Neural-network predictions for possibly hypothetical materials (not calculations)

When an orthorhombic Pt₃Ta₂S₈(211) slab (Pbam, No. 55) is calculated with ML-r2SCAN+rVV10, the surface energy is 0.5 J/m².
When an orthorhombic Al₅Ir₆Nb(001) slab (Immm, No. 71) is calculated with ML-DFT (r2SCAN), the surface energy is 2.1 J/m².
We ran ML-DFT (r2SCAN) on the (2-1-16) surface of BaMn3FeF11 (R3) and found that its surface energy is 0.5 J/m².
We ran ML-r2SCAN+rVV10 on the (114) surface of CsRb2Ca2Cl7 (I4/mmm) and found that its surface energy is 0.3 J/m².
When the (130) surface of Ba3Sn4Bi4 (Immm) is calculated with ML-r2SCAN+rVV10, the surface energy is 0.4 J/m².
We ran ML-r2SCAN+rVV10 on the (0001) surface of Cs2CeYSe4 (P-3m1) and found that its surface energy is 0.5 J/m².
We ran ML-DFT (r2SCAN) on a monoclinic Al₂In₄O₉(100) slab (C2/m, No. 12) and found that its surface energy is 0.8 J/m².
We ran ML-DFT (r2SCAN) on the (010) surface of Ca2Pt4Al3 (Cmce) and found that its surface energy is 1.3 J/m².
We ran ML-DFT (r2SCAN) on an orthorhombic Ga₂CaO₄(101) slab (Pnma, No. 62) and found that its surface energy is 1.4 J/m².
When a tetragonal CuRb₂PSe₄(101) slab (I4̄, No. 82) is calculated with ML-DFT (r2SCAN), the surface energy is 0.2 J/m².
When a hexagonal TiNi₂Si(0001) slab (P6₃/mmc, No. 194) is calculated with ML-DFT (r2SCAN), the surface energy is 2.4 J/m².
When the (211) surface of Ca2ZnAsN (P4/mmm) is calculated with ML-DFT (r2SCAN), the surface energy is 0.9 J/m².